Properties predicted by machine learning for real and hypothetical materials (not simulated directly):

We ran ML-r2SCAN shifted to the HSE06 gap on AsBi₃S₆ (space group P2₁/m) and found that its long-wavelength refractive-index anisotropy is 0.37.
We ran ML-r2SCAN on La3BaAu4 (space group P4/mmm) and found that its interband ε2 at 3 eV is 4.34.
We ran ML-r2SCAN on Mg₈RhTa₂ (space group Immm) and found that its reflectance (λ = 650 nm) is 60.4 %.
We ran ML-r2SCAN+rVV10 on RuTe₄W₂Zn (space group Cmme) and found that its longitudinal sound velocity vL is 3.03 km/s.
We ran ML-r2SCAN+U+rVV10 on MgFe2O2F4 (space group P42/mnm) and found that its max. atomic moment is 4.0 Bohr magnetons.
We ran ML-r2SCAN on BiCsO₆Y₂ (space group R-3) and found that its elastic constant C12 is 66 GPa.
We ran ML-r2SCAN on CuFe₁₃Ga₈Zr (space group P4mm) and found that its elastic constant C11 is 207 GPa.
When As₅Mg₄P₁₅Si₁₀Zn₆ (space group P1) is calculated with ML-HSE06, the normal-incidence reflectance below the band gap is 0.242.
When Co₈Pd₄YZn₂ (space group I4/m) is calculated with ML-r2SCAN, the −ε1/ε2 at 633 nm is 0.35.
When CoKS₃Ti (space group P2₁/m) is calculated with ML-HSE06, the estimated Eg^dir is 1.00 eV.
We ran ML-r2SCAN+U on MoO₇Si₂ (space group Pnnm) and found that its lowest energy among non-FM spin configurations, referenced to FM is 0 meV per magnetic atom.
When Pt₇Si₆Y₄ (space group Im-3m) is calculated with ML-r2SCAN, the Poisson ratio is 0.300.